Calculated results with some random noise added

{"compound": "beta-Ga2O3", "space_group": "#12", "system": "Li–C defect pair (Li_Ga–C_O)", "method": "approximate HSE06", "remark": "C_O–Li_Ga(-1) has rearranged away from the named sites; C_O–Li_Ga(-2) has rearranged away from the named sites", "(-/2-) thermodynamic transition level below the conduction band edge [eV]": 1}
{"compound": "β-Si3N4", "system": "vacancy–Si defect pair (Vac_N–Si_N)", "method": "approximate HSE06", "(0/2-) thermodynamic transition level below the conduction band edge [eV]": 1.93}
{"compound": "HfZrO4", "space_group": "Pc", "system": "vacancy of Zr next to interstitial H, an ordered alloy", "method": "approximate HSE06", "remark": "the host may rearrange around v_Zr–H_i(+1); the host may rearrange around v_Zr–H_i(0)", "(+/0) thermodynamic transition level below the conduction band edge [eV]": 4.24}
{"compound": "cubic Y2O3", "space_group": "Ia-3", "system": "Ge on Y's site next to Ge on Y's site", "method": "approximate HSE06", "remark": "some electrons of Ge_Y–Ge_Y(-4) may be the host's own; the host may rearrange around Ge_Y–Ge_Y(-4)", "(2-/4-) thermodynamic transition level below the conduction band edge [eV]": 0.43}